Estimated by a model fitted to DFT

Pm-3m VRh3(100) on I-42m Cu2WS4(001) by ML-predicted r2SCAN+rVV10 (remark: this method failed a lab check: work of separation) => W_sep 2.2 J/m²
P-3m1 TiTe2(0001) on P4/mbm Nb3B2(110) by ML-predicted r2SCAN+rVV10 => W_sep 2 J/m²
film of TiSi2(010) [Fddd] on SrMg2As2(10-11) by ML-predicted r2SCAN+rVV10 (remark: this method failed a lab check: work of separation) => W_sep 1.1 J/m²
film of Pd(100) on ErSb(100) by ML-predicted r2SCAN+rVV10 => W_sep 3 J/m²